Estimated by a model fitted to DFT

ML-HSE06 gives the C_N-F_N complex in wurtzite GaN a binding energy with the Fermi level at the valence band's top of 0.01 eV.

ML-estimated HSE06 gives a single Zn atom replacing Ga directly beside W substituting for Ga in zinc-blende GaSb [F-43m] a stabilization energy of the pair in W_Ga(+1) + Zn_Ga(-1) → W_Ga–Zn_Ga(0) of 0.23 eV.

estimated HSE06 gives the V_Si-K_i complex in β-Si3N4 a fixed-charge binding energy for v_Si(-4) + K_i(+1) → v_Si–K_i(-3) of 4.72 eV.

ML-predicted HSE06 gives a nickel interstitial beside a B_La substitution in rhombohedral LaAlO3 [R-3c] a stabilization energy of the pair in B_La(-2) + Ni_i(0) → B_La–Ni_i(-2) of 2.25 eV.